Rb2K3IO6 (C2/m), (20-1) slab by ML-r2SCAN+rVV10 => surface formation energy 0.51 J m⁻²